Neural-network predictions for possibly hypothetical materials (not simulated directly):

Task: estimate the ML-r2SCAN+rVV10 result for C2H12Cl4N6Cd (No. 2).
Answer: formation energy -0.60 eV per atom